Machine-learning estimates for known or invented materials

We ran ML-r2SCAN meta-GGA on GePtSiTm in P2/m, No. 10 and found that its formation energy from the elements is -0.94 eV per atom.
We ran ML-r2SCAN+rVV10 on a dilute Ba dopant in Bi in R-3m, No. 166 and found that its enthalpy of solution from the pure element is -1.31 eV.